Machine-learning estimates, not calculations

compound & symmetry & case & theory & remark & result \\
\hline
2H-MoS2 & P63/mmc & Lu on Mo's site next to N on S's site & surrogate hybrid DFT (HSE06) & shallow levels aren't counted & trap depth E$_c$ − E$_t$ (-1/0) 1.21 eV \\
monoclinic zirconia & P2$_1$/c & interstitial Mn complexed with Zr-site Zn (Mn$_{i}$–Zn$_{Zr}$) & ML-hybrid DFT (HSE06) & shallow levels aren't counted & trap level E$_t$ − E$_v$ (0/+1) 2.51 eV \\
monoclinic hafnium oxide & - & Hf-site Re complexed with Hf-site Nb (Re$_{Hf}$–Nb$_{Hf}$) & ML-predicted hybrid DFT (HSE06) & shallow levels aren't counted & trap level E$_t$ − E$_v$ (-2/-1) 4.97 eV \\
GaSb & F-43m & P migration by the interstitial mechanism, zinc-blende, charge 0 & surrogate DFT (r2SCAN) & - & migration barrier 0.55 eV \\